Estimates, from a fitted model

Columns: ML-estimated Debye temperature [K]; ML-estimated modulus of rigidity [GPa]; ML-estimated volume per atom [Å³]; ML-estimated bulk modulus [GPa]; ML-estimated heat of formation [eV/atom]
SrBe2P2 | 501 55 17.3 76 -0.85
Ni0.2325Ir0.6975Te2 | 219 38.0 23 90 -0.31
Gd2Ir3Si5 | 324 75 16.5 170 -0.97
ZnCu3N | 296 47.6 11.7 130 0.05
BiGeTe3 | 163 15.2 32 35 -0.18
Zr3GaN2 | 480 103 14.5 190 -1.49
Mo5SiTl2 | 302 79 16.7 180 0.06
Gd2Ir2S7 | 296 52 18.9 110 -1.31
PrPPd | 282 46.4 20 110 -1.36
V0.17Ta0.83 | 254 63 17.4 190 -0.01
Ag0.03Ta0.95Sb0.05Te2 | 158 21.5 27 44 -0.40
Mo4Ga20.58S0.42 | 262 48.8 17.8 90 -0.16
Tm33Fe13B18C34 | 403 85 12.9 150 -0.60
EuFe2Si2 | 365 67 16.4 90 -0.51
ZnGeSb2 | 259 28.6 28 57 -0.08
La0.1Nd2.9Ni1.34Sn7 | 236 34.6 25 70 -0.71